| Compound | Space group | Functional | Total infrared intensity [km/mol] |
|---|---|---|---|
| Y2VO4(AsO4) | I-4m2 | ML-r2SCAN | 9711 |
| orthorhombic HfHo2O4Se | Pbcm, No. 57 | ML-r2SCAN | 6788 |
| cubic ScAgCs2Cl6 | Fm-3m, No. 225 | ML-r2SCAN+rVV10 and r2SCAN | 2034 |
| DyNbO4 | C2/c | ML-r2SCAN | 6349 |
| orthorhombic InSr3P3 | Cmce, No. 64 | ML-r2SCAN+rVV10 and r2SCAN | 3392 |
| tetragonal AgBaLiTe2 | I-4m2, No. 119 | ML-r2SCAN+rVV10 and r2SCAN | 1008 |
| monoclinic In2O5Te | P2_1/c, No. 14 | ML-r2SCAN | 6233 |
| orthorhombic BaSO3 | Pnma, No. 62 | ML-r2SCAN | 2454 |
| triclinic AlMg3CuS5 | P1, No. 1 | ML-r2SCAN | 3770 |
| tetragonal SnMg2O4 | I4/mmm, No. 139 | ML-r2SCAN | 4267 |
| double perovskite SmNaCs2Cl6 | - | ML-r2SCAN+rVV10 and r2SCAN | 1440 |
| cubic Al7Pt3O13Cl | F-43c, No. 219 | ML-r2SCAN+U and HSE06 | 19183 |
| rhombohedral O | R-3m, No. 166 | ML-r2SCAN | 731 |
| triclinic CaMgAs2O7 | P-1, No. 2 | ML-r2SCAN | 6250 |
| Te4Mg3Si3O12Se | P-43n | ML-r2SCAN | 17360 |
| V2Se9 | C2/c | ML-r2SCAN+rVV10 and PBEsol+U | 602 |